Estimates for ideal, clean interfaces

Task: estimate the estimated r2SCAN+rVV10 result for Pt(111)/CdSnAs₂(110) (remark: this method failed a lab check: work of separation).
Answer: work of separation 2.64 J/m²

Task: estimate the estimated r2SCAN+rVV10 result for Fd-3m ScNi2(111) on Aea2 Si2CN4(100) (remark: this method failed a lab check: work of separation).
Answer: work of separation 2.05 J/m²

Q: What does estimated r2SCAN+rVV10 give for Se(10-10)/CsO(010)?
A: The work of separation is 0.47 J/m².

Q: What does estimated r2SCAN+rVV10 give for Ta(100)/Mg₂Sn(111) (remark: this method failed a lab check: work of separation)?
A: The work of separation is 2.06 J/m².

Task: estimate the estimated r2SCAN+rVV10 result for the Cd(0001)/TaN-terminated TaN(0001) (ε-TaN type) interface (remark: this method has passed no lab check, and failed one on pairs that react).
Answer: work of separation 1.23 J/m²

Task: estimate the estimated r2SCAN+rVV10 result for P63/mmc Ti(10-11) on Im-3m Nb(110).
Answer: work of separation 4.31 J/m²

Task: estimate the estimated r2SCAN+rVV10 result for Si₂CN₄(100)/HgCdO₂(11-1).
Answer: work of separation 1.29 J/m²

Q: What does estimated r2SCAN+rVV10 give for I4/mmm NbPd3(001) on Fm-3m RbCl(110) (remark: this method failed a lab check: work of separation)?
A: The work of separation is 0.63 J/m².

Task: estimate the estimated r2SCAN+rVV10 result for AgI(100)/Rb₂HgO₂(001).
Answer: work of separation 0.27 J/m²

Q: What does estimated r2SCAN+rVV10 give for P63/mmc Cr2AlC(0001) on P213 OsSi(100) (remark: this method failed a lab check: work of separation)?
A: The work of separation is 5.3 J/m².

Q: What does estimated r2SCAN+rVV10 give for TiN(100)/Pt(110)?
A: The work of separation is 2.87 J/m².

Task: estimate the estimated r2SCAN+rVV10 result for Fm-3m Ni(100) on Pm-3m SrMnO3(100) (remark: this method failed a lab check: work of separation).
Answer: work of separation 2.99 J/m²

Task: estimate the estimated r2SCAN+rVV10 result for Pt(111)/ErNiSb(110) (remark: this method failed a lab check: work of separation).
Answer: work of separation 3.5 J/m²

Q: What does estimated r2SCAN+rVV10 give for In(001)/LaMg₂(100)?
A: The work of separation is 2.42 J/m².

Task: estimate the estimated r2SCAN+rVV10 result for TiS₃(10-1)/Th₃Sb₄(110).
Answer: work of separation 0.83 J/m²

Q: What does estimated r2SCAN+rVV10 give for P-43m Cu3TaSe4(100) on Pnnm FeP2(101)?
A: The work of separation is 1.1 J/m².

Task: estimate the estimated r2SCAN+rVV10 result for MnPt(110)/Be(0001).
Answer: work of separation 3.76 J/m²

Q: What does estimated r2SCAN+rVV10 give for P6/mmm YGa2(0001) on Fd-3m LaNi2(110)?
A: The work of separation is 2.7 J/m².

Task: estimate the estimated r2SCAN+rVV10 result for hexagonal La(0001)/Ge₂ON₂(110) (remark: this method failed a lab check: work of separation).
Answer: work of separation 3.16 J/m²

Task: estimate the estimated r2SCAN+rVV10 result for Mo₃Si(100)/Si₃Ge(110) [diamond structure (100)] (remark: this method failed a lab check: work of separation).
Answer: work of separation 3.93 J/m²

Task: estimate the estimated r2SCAN+rVV10 result for NdCd(110)/ErMg(100).
Answer: work of separation 1.99 J/m²

Q: What does estimated r2SCAN+rVV10 give for Tm(10-10)/TiO₂(101) (I4₁/amd) (remark: this method failed a lab check: work of separation)?
A: The work of separation is 3.07 J/m².

Q: What does estimated r2SCAN+rVV10 give for ZnGa₂O₄(100)/CsBr(110)?
A: The work of separation is 0.67 J/m².

Q: What does estimated r2SCAN+rVV10 give for the Pb(111)/FeB-type TiSi(210) interface (remark: this method has passed no lab check, and failed one on pairs that react)?
A: The work of separation is 1.17 J/m².